ML estimates for known or invented materials (not calculations)

Task: estimate the ML-HSE06+SOC result for the In₀.₂₅Ga₀.₇₅As₀.₆₂₅P₀.₃₇₅/InAlAs (In content 62.5%) heterojunction on InP(001) (remark: this method failed a lab check).
Answer: hole barrier from the first layer into the second 0.18 eV

Task: estimate the ML-PBEsol+SOC result for Ca₂NbAl₂Ni [Pm].
Answer: phonon-limited resistivity at 300 K 86 μΩ cm

Task: estimate the ML-r2SCAN with HSE06 band edges result for a S vacancy defect in RbSbP₂S₆ [P2₁] (in the growth that favours it most) (remark: further charges may be stable).
Answer: formation energy with Fermi level in mid gap 0.74 eV

Q: What does ML-r²SCAN give for VTa on amorphous HfO2 (remark: a learned potential made the glass)?
A: The unrelaxed work of separation is 3.58 J/m².

Q: What does ML-r2SCAN+rVV10 give for Zr10PSe3S8 [P21/m]?
A: The shear modulus is 53 GPa.

Task: estimate the ML-HSE06 result for K₂HfF₆ [Aea2].
Answer: predicted band gap 9.26 eV

Task: estimate the ML-r²SCAN result for (Ca,V)Ox-inserted amorphous SiO₂/HfO₂ (inserted cations: 50% Ca, 50% V) (remark: a learned potential made the glass; this method failed a lab check; the HfO2 is largely crystalline).
Answer: threshold shift -0.462 V

Q: What does ML-r2SCAN+rVV10 give for amorphous Co57Ga22In13Zr8 oxide (remark: a learned potential made the glass)?
A: The density is 5.72 g/cm³.